Machine-learning estimates, not calculations

Ag3Sn(001) [Pmmn]/Ag2BaGeS4(110) [I-42m] interface / estimated r2SCAN+rVV10 (remark: this method failed a lab check: work of separation) / work of separation: 1 J/m^2
ScB2(11-20) [P6/mmm]/Rb2PtS2(001) [Immm] interface / estimated r2SCAN+rVV10 (remark: this method failed a lab check: work of separation) / work of separation: 0.5 J/m^2
ZnTe(111)A [F-43m]/BN(0001) [P63/mmc] interface / estimated r2SCAN+rVV10 / work of separation: 0.3 J/m^2
P4/nmm NaMgAs(101) on P-3m1 CaMg2As2(10-11) / estimated r2SCAN+rVV10 / work of separation: 1 J/m^2
CoSi(100) [P213]/Mg3Nb6O11(01-12) [P-3m1] interface / estimated r2SCAN+rVV10 (remark: this method failed a lab check: work of separation) / work of separation: 2 J/m^2
film of Rh(111) on W-terminated WC(0001) / estimated r2SCAN+rVV10 (remark: this method has passed no lab check, and failed one on pairs that react) / work of separation: 5.8 J/m^2
CuI(100) [F-43m]/Xe(110) [Fm-3m] interface / estimated r2SCAN+rVV10 / work of separation: 0.1 J/m^2
NbN(10-12) [P-6m2]/W2C(101) [Pbcn] interface / estimated r2SCAN+rVV10 / work of separation: 5 J/m^2
PbI2(0001) [P63mc] [4H polytype]/NaErS2(10-14) [R-3m] interface / estimated r2SCAN+rVV10 / work of separation: 0.2 J/m^2
TiGe2(111) [Fddd]/NbPd3(001) [I4/mmm] interface / estimated r2SCAN+rVV10 / work of separation: 3.5 J/m^2
Na(110) [Im-3m]/Pd(111) [Fm-3m] interface / estimated r2SCAN+rVV10 / work of separation: 2 J/m^2
film of Cr(110) on B-terminated HfB2(0001) / estimated r2SCAN+rVV10 (remark: this method has passed no lab check, and failed one on pairs that react) / work of separation: 5.6 J/m^2